- amorphous Si92Zr8 oxynitride with 12% N: ML-DFT (r2SCAN) (remark: a learned potential made the glass) static dielectric constant 4.92
- amorphous lanthanum hafnium oxynitride (La₀.₇₆Hf₀.₂₄O₁.₂₃₉N₀.₂₅₄): ML-DFT (r2SCAN) (remark: a learned potential made the glass) static dielectric constant 25.7
- amorphous Ta₀.₄₅Ge₀.₄₂Nb₀.₁₃Ox: ML-DFT (r2SCAN) (remark: a learned potential made the glass) static dielectric constant 12.4
- amorphous Ca₀.₇₂Mg₀.₂₄Si₀.₀₄Ox: ML-DFT (r2SCAN) (remark: a learned potential made the glass) static dielectric constant 12.9
- amorphous Ti₀.₄₅Nb₀.₄₃Zr₀.₁₂Ox: ML-DFT (r2SCAN) (remark: a learned potential made the glass) static dielectric constant 27.0
- amorphous silicon aluminum yttrium boron oxynitride (Si₀.₃₉Al₀.₃₈Y₀.₁₂B₀.₁₁O₀.₅₂₂N₀.₇₈₂): ML-DFT (r2SCAN) (remark: a learned potential made the glass) static dielectric constant 9.8
- amorphous Al₀.₅₅Zr₀.₂₂La₀.₁₂Sr₀.₁₁Ox: ML-DFT (r2SCAN) (remark: a learned potential made the glass) static dielectric constant 13.9
- amorphous W85Y15 oxide: ML-DFT (r2SCAN) (remark: a learned potential made the glass) static dielectric constant 10.7